To the reader: each result here is what a machine-learned model estimates the named functional would give, not a calculation or measurement. Some random noise has been added.

The predicted complex binding energy (positive means attraction) for neutral defects for a Ta interstitial paired with a substitutional Pt dopant in α-Ge, using ML-predicted HSE06 hybrid DFT, is 1.88 eV.
The ML-predicted r2SCAN meta-GGA value of the relaxed work of separation (impurity left on the energetically preferred surface) for the interface between Pt(001) and LiTaO3(10-10) containing 1.1e15 atoms/cm² of magnesium (remark: not checked against measurements) is about 1.07 J m⁻².
According to ML-predicted HSE06 hybrid DFT, the neutral-interstitial binding energy for nickel at an interstitial site bound to a vacancy decorated with three Se on adjacent substitutional sites in Si-I equals about 1.8 eV.
[ML-predicted r2SCAN meta-GGA] The relaxed work of separation (cost per unit area of detaching the film, with the impurity on the more favourable face) for the Ti(0001)/AlF3(10-10) interface with 4.2 atoms/nm² of fluorine (remark: not checked against measurements) is 0.7 J m⁻².
With ML-predicted HSE06 hybrid DFT, the E_bind (neutral pair from neutral constituents, positive = bound) for an interstitial molybdenum atom neighboring a copper substitutional (Moᵢ–Cu_Si) in silicon (Si) is 1.85 eV.
The ML-predicted r²SCAN+rVV10 number for the impurity-modified work of separation of the interface between Ni(001) and PdCoO2(01-12) containing carbon at 8.7 atoms per nm² (remark: this method has passed no lab check, and failed one on pairs that react) is 1.5 J m⁻².
For a pair made of a tantalum atom occupying a hafnium lattice site and a gold atom occupying a silicon lattice site (Ta(Hf)–Au(Si)) in hafnium silicate (I41/amd), the binding energy (positive if they attract) (between neutral defects) expected from ML-predicted HSE06 hybrid DFT is 5.00 eV.
With the ML-predicted r²SCAN+rVV10 functional, the film-substrate work of separation (including relaxation, with the impurity remaining on the surface where it is more stable) for a film of Pd(111) on α-cristobalite-type SiO2(101) with 6.1 atoms/nm² of chlorine at the interface (remark: this method failed a lab check: a work of adhesion's change between two substrates) works out to 0.60 J m⁻².
Evaluating the bulk-to-interface segregation energy for an interstitial aluminum atom at an interface site in the a-TaYO4/Si(001) stack (remark: an idealized interface; a learned potential made the glass) with ML-predicted r2SCAN meta-GGA gives -2.3 eV.
The ML-predicted HSE06 hybrid DFT number for the complex binding energy (positive if bound) for neutral defects of Sr on Si's site next to interstitial Pt in zinc-blende SiGe (F-43m, an ordered alloy) is 2.4 eV.
For tellurium on a host lattice site at the buried interface of Ru-covered Ge(110) (remark: an idealized interface), ML-predicted r2SCAN meta-GGA gives the bulk-to-interface segregation energy as -1.85 eV.
The short answer is that the ML-predicted r2SCAN meta-GGA separation energy per unit area (after relaxation, impurity kept on the side that minimizes the energy) for a film of Co(0001) on TiC(110) with sulfur at 0.40 monolayer coverage at the interface (remark: not checked against measurements) is about 2.25 J m⁻².
Next is a single zirconium interstitial sitting between the Ni3Ge film and the Si(110) surface (remark: an idealized interface), where ML-predicted r2SCAN meta-GGA puts the dopant segregation energy (best interface site relative to the semiconductor interior, negative if the interface is preferred) at about -3.5 eV.
The entry for a defect pair of interstitial Mo and interstitial Zn in gallium(III) antimonide-I records the ML-predicted HSE06 hybrid DFT association energy (neutral defects, isolated defects minus complex) as 1.4 eV.
The ML-predicted HSE06 hybrid DFT functional places the binding energy (positive if they attract) (between neutral defects) for the Ni-Mo pair (Ni_Cu–Mo_i) in cuprite Cu2O at 1.5 eV.
According to ML-predicted HSE06 hybrid DFT, the association energy (positive = bound) for neutral defects for the $\mathrm{In_{Mo}}$–$\mathrm{Cu_{Mo}}$ center in 2H-MoS$_2$ equals 0.5 eV.
Result for a film of W(110) on Ta-ended tungsten carbide-type TaN(0001) with 0.50 ML of manganese at the interface (remark: not checked against measurements), ML-predicted r2SCAN meta-GGA level, work of separation: 4.86 J m⁻².
If ML-predicted HSE06 hybrid DFT is used for the complex formed when one chromium atom in an interstitial position joins a vacancy decorated with three Sn on adjacent substitutional sites in Ge (remark: all defects neutral), the resulting stepwise interstitial binding energy is about 2.0 eV.
